Estimates, from a fitted model

For each compound: ML-estimated compression modulus [GPa]; ML-estimated average atomic volume [Å³ per atom]; ML-estimated temperature of fusion [kelvin]; ML-estimated Young's modulus [GPa]
Ag₂RhO₃, 126, 12.8, 1131, 68
DyTbO3, 154, 14.2, 2489, 189
NbZrInC (No. 194), 157, 16.6, 2164, 217
Y3OsO7, 150, 12.8, 2134, 205
FeP₂Pd₂, 157, 13.7, 1202, 157
BaFe₂Sb₂, 56, 24, 1466, 79
Zn₀.₉₆Ni₀.₀₁₈Cu₀.₀₁₂Pb₀.₀₁CO₃, 127, 9.5, 1143, 135
Mg₀.₅₉Fe₁.₄₁SiO₄, 136, 10.6, 1614, 154
vanadium digermanide (VGe₂), 135, 14.9, 1442, 252
Al₆P, 81, 18.2, 966, 104
TbB0.44Pd2.52Pt0.48, 155, 15.9, 1702, 150
DyZn₂O₄, 144, 12.7, 1876, 144
Ce₂Ga₈Fe, 83, 18.9, 1275, 124
CsNaO, 29.3, 22, 884, 31.7
V₂ZnBr₁₂, 10.9, 31, 427, 14.7
Na₄In₃Ge₆BrO₂₁, 84, 13.1, 1393, 96